Learned estimates of DFT results (not simulated directly).

Calculations on the interface between sodium(110) and rock salt-structured strontium oxide (001) with ML-r2SCAN+rVV10 (remark: this method failed a lab check) yield a work of separation of 0.37 J/m².

Calculations on Ba(110) on YVO4(100) (zircon structure) with ML-r2SCAN+rVV10 (remark: this method failed a lab check) yield a work of separation of 1.22 J/m².

With ML-r2SCAN+rVV10, we obtain for CoAl(110) on Pb-ended PbTiO3(100) (tetragonal perovskite structure) (remark: this method failed a lab check) a work of separation of 0.88 J/m².

Calculations on TiN(001) on ZrO2(100) (polar orthorhombic hafnia structure) with ML-r2SCAN+rVV10 (remark: this method failed a lab check) yield a work of separation of 1.64 J/m².

With ML-r2SCAN+rVV10, we obtain for the interface between scandium trialuminide (111) and ilmenite-structured zinc metatitanate (10−14) (remark: this method failed a lab check) a work of separation of 1.49 J/m².

Calculations on the interface between CuPd(110) and anti-CdI2-structured tantalum hemicarbide (01−12) with ML-r2SCAN+rVV10 (remark: this method failed a lab check) yield a work of separation of 3.88 J/m².

Calculations on Bi(0001) on RuO2(101) (rutile structure) with ML-r2SCAN+rVV10 (remark: this method failed a lab check) yield a work of separation of 0.76 J/m².

Calculations on Cr(110) on MoSi2(101) (molybdenum disilicide structure) with ML-r2SCAN+rVV10 (remark: this method failed a lab check) yield a work of separation of 4.22 J/m².

With ML-r2SCAN+rVV10, we obtain for the interface between nickel(111) and Fe2P-structured palladium silicide (0001) (remark: this method failed a lab check) a work of separation of 3.36 J/m².

With ML-r2SCAN+rVV10, we obtain for AgMg(110) on NbSi2(11−21) (C40 structure) (remark: this method failed a lab check) a work of separation of 2.11 J/m².

Calculations on the interface between tantalum(110) and Ti-ended 312 MAX-structured titanium silicon carbide (0001) with ML-r2SCAN+rVV10 (remark: this method failed a lab check) yield a work of separation of 4.80 J/m².

With ML-r2SCAN+rVV10, we obtain for the interface between aluminum(001) and rock salt-structured vanadium nitride (001) (remark: this method failed a lab check) a work of separation of 1.46 J/m².

With ML-r2SCAN+rVV10, we obtain for the interface between CuZn(110) and FeB-structured titanium monosilicide (210) (remark: this method failed a lab check) a work of separation of 2.63 J/m².

Calculations on the interface between potassium(110) and lithium niobate-structured lithium niobate (11−20) with ML-r2SCAN+rVV10 (remark: this method failed a lab check) yield a work of separation of 0.71 J/m².

Calculations on the interface between scandium trialuminide (111) and scheelite-structured barium tungstate (001) with ML-r2SCAN+rVV10 (remark: this method failed a lab check) yield a work of separation of 0.70 J/m².

With ML-r2SCAN+rVV10, we obtain for Al(111) on MoSi-ended Mo3Si(001) (A15 structure) (remark: this method failed a lab check) a work of separation of 3.25 J/m².